Estimated by a model fitted to DFT

Crystal; Theory; Remark; Interfacial work of separation [J m⁻²]
I4/mmm Na3PaF8(110) on Fm-3m LiBr(110); ML-r2SCAN+rVV10; -; 0.3
Pm-3m Pd3Sn(110) on Pna21 BiInO3(100); ML-r2SCAN+rVV10; this method failed a lab check: work of separation; 1.46
P63/mmc NbSe2(0001) on Pmmn Cu3Al(100); ML-r2SCAN+rVV10; -; 1.27
P6₃/mmc Zr(0001)/I-42d CuInSe₂(101); ML-r2SCAN+rVV10; this method failed a lab check: work of separation; 2.87
P-42₁c Pd₄S(100)/Cmce Bi₂TeO₆(110); ML-r2SCAN+rVV10; this method failed a lab check: work of separation; 1.65
Pnma SnS(100) on C2/c VS4(11-1); ML-r2SCAN+rVV10; -; 0.31
YF₃(111)–Ag(001) interface; ML-r2SCAN+rVV10; this method failed a lab check: a work of adhesion's change between two substrates; 0.48
Ama2 Sr₂SnS₄(010)/F-43m VFeSb(110); ML-r2SCAN+rVV10; -; 1.58
Pmmn Cu3Al(001) on R-3m LiPb(11-20); ML-r2SCAN+rVV10; -; 1.72
Im-3m K(100)/Fd-3m YRh₂(100); ML-r2SCAN+rVV10; -; 1.3
Cmcm YGe₃(010)/P6₃/mmc InGaO₃(0001); ML-r2SCAN+rVV10; this method failed a lab check: work of separation; 2.41
P-421c Pd4S(100) on R-3m CdCN2(11-20); ML-r2SCAN+rVV10; this method failed a lab check: work of separation; 1.29
AgMg(110) on MgF2(100) (rutile structure); ML-r2SCAN+rVV10; this method failed a lab check: a work of adhesion's change between two substrates; 0.43
Fm-3m NiO(100)/R-3m B₆P(10-11); ML-r2SCAN+rVV10; -; 1.39
CoSi₂(111)–Cd(0001) interface; ML-r2SCAN+rVV10; this method has passed no lab check, and failed one on pairs that react; 1.77
Pm-3m TmTl(111)/Im-3m Na(111); ML-r2SCAN+rVV10; -; 1.14
Fd-3m Fe₃O₄(100)/Pm-3m VTc(100); ML-r2SCAN+rVV10; -; 4.38
I4/mcm Ta₂Ni(110)/I-4 Ti₃Ge(110); ML-r2SCAN+rVV10; -; 4.26
Pm-3m BaSnO₃(100)/Pm-3m KMgH₃(100); ML-r2SCAN+rVV10; -; 1.12
I4₁/amd ZrSiO₄(110)/Fm-3m KH(110); ML-r2SCAN+rVV10; -; 0.39
Fm-3m Co₂MnSn(110)/Fd-3m ScNi₂(111); ML-r2SCAN+rVV10; -; 3.8
P2₁/m TaS₃(10-1)/Pm-3m LaSn₃(100); ML-r2SCAN+rVV10; -; 1.13
Fd-3m LuIr₂(110)/Fm-3m Pd(110); ML-r2SCAN+rVV10; -; 4.04
Ibam Ba₂ZnAs₂(010)/C2/c LuNbO₄(110); ML-r2SCAN+rVV10; -; 1.07
MoN-terminated MoN(11−20)–Au(001) interface; ML-r2SCAN+rVV10; this method has passed no lab check, and failed one on pairs that react; 2.56
I4/mcm CoSn2(101) on Fm-3m Co2FeGa(100); ML-r2SCAN+rVV10; -; 2.68
Al(001) on Li3PO4(110) (lithiophosphate structure); ML-r2SCAN+rVV10; this method failed a lab check: a work of adhesion's change between two substrates; 0.36
P2₁/c Ca₃WO₆(010)/P-62m CaP(10-10); ML-r2SCAN+rVV10; -; 2.15
R-3m RbHoS₂(10-11)/Pmc2₁ AlGaN₂(010) [wurtzite (10-10)]; ML-r2SCAN+rVV10; -; 0.7
I4/mmm MoSi2(101) on F-43m YNiSb(110); ML-r2SCAN+rVV10; this method failed a lab check: work of separation; 2.35
R-3c InF₃(0001)/I-42d AgGaS₂(101); ML-r2SCAN+rVV10; -; 0.41
Fm-3m Ir₂P(100)/P-3m1 Co₂AlSi₂(01-11); ML-r2SCAN+rVV10; -; 5.41